A fitted model's guesses for materials that may not exist

Q: What does ML-r2SCAN give for a (110)-oriented cubic Al2TaSn surface in Fm-3m, no. 225?
A: The surface energy per unit area is 0.59 J m-2.

Q: What does ML-r2SCAN give for tetragonal HfTa2Au2 in P4/mbm, no. 127?
A: The predicted energy gap is 0.00 eV.

Task: estimate the ML-r2SCAN with HSE06 band edges result for a film of Nb6C5 on CdTe(001) (remark: this method failed a lab check).
Answer: n-type barrier height 0.33 eV

Q: What does ML-r2SCAN+rVV10 give for amorphous hafnium zirconium lanthanum oxide (Zr/(Hf+Zr+La) = 0.33, La/(Hf+Zr+La) = 0.15) (remark: a learned potential made the glass)?
A: The elastic modulus (E) is 131 GPa.

Task: estimate the ML-r2SCAN+rVV10 result for a-Al-Lu-O (cation ratio Al:Lu = 51:49) (remark: a learned potential made the glass).
Answer: elastic modulus (E) 127 GPa

Task: estimate the ML-HSE06 result for monoclinic ThZrTe4O16 in C2/c, no. 15 (remark: without LO-TO splitting).
Answer: highest optical phonon frequency at Γ 876 cm⁻¹

Task: estimate the ML-r2SCAN result for nickel containing dissolved silicon at 650 kelvin.
Answer: ΔG_seg at grain boundaries -0.40 eV

Task: estimate the ML-r2SCAN+rVV10 result for triclinic Sb32H28Ta2O6S2 in P-1, no. 2.
Answer: hole mass 3.5 m₀

Task: estimate the ML-r2SCAN+rVV10 result for Tl(0001)/Sr2TiO4(001) (remark: this method failed a lab check).
Answer: ideal work of separation (W_sep) 0.56 J m-2

Q: What does ML-r2SCAN give for a neutral vacant H site (Va_{H}) in triclinic C8H8N2O4S2 in P-1, no. 2 (H-rich)?
A: The formation enthalpy is 1.99 eV.

Task: estimate the ML-r2SCAN+rVV10 result for monolayer GaSe on CoSi2(111).
Answer: unrelaxed interfacial cleavage energy 0.32 J m-2

Q: What does ML-r2SCAN give for amorphous silicon calcium aluminum oxide (Ca/(Si+Ca+Al) = 0.29, Al/(Si+Ca+Al) = 0.22) (remark: a learned potential made the glass)?
A: The zero-frequency dielectric constant is 7.30.